Approximate values from a learned model for real and hypothetical materials.

According to ML-r2SCAN+rVV10, a film of GaS (0001) [P6₃/mmc] on BaZrO₃ (100) [Pm-3m] has an interface dipole of -0.18 eV.